Machine-learning estimates, not calculations

cubic LaS(100) grown on cubic RbH(110) was studied in estimated r²SCAN+rVV10 (remark: this method failed a lab check: work of separation), where its W_sep equals 0.54 J/m^2.
Within estimated r²SCAN+rVV10, Pm-3m Pd3Sn(100) on Pm-3m BaSnO3(110) (remark: this method failed a lab check: work of separation) is found to have a W_sep of 1.53 J/m^2.
Within estimated r²SCAN+rVV10, I41/amd YSi2(103) on Pm-3m NbRh3(110) is found to have a W_sep of 4.48 J/m^2.
hexagonal NbSi2(10-10) grown on tetragonal Ir3Si(101) was studied in estimated r²SCAN+rVV10, where its W_sep equals 4.26 J/m^2.
Within estimated r²SCAN+rVV10, Pnma TiB(101) on Fm-3m NaCl(100) (remark: this method failed a lab check: work of separation) is found to have a W_sep of 0.91 J/m^2.
P6/mmm NbAu2(10-10) on F-43m NiMnSb(110) was studied in estimated r²SCAN+rVV10, where its W_sep equals 3.18 J/m^2.
P6/mmm YCo5(0001) on P4/mbm Ta3B2(110) was studied in estimated r²SCAN+rVV10, where its W_sep equals 4.77 J/m^2.
Within estimated r²SCAN+rVV10, P6/mmm ZrB2(11-20) on P-4m2 Si3Ge(110) [diamond structure (100)] (remark: this method failed a lab check: work of separation) is found to have a W_sep of 3.11 J/m^2.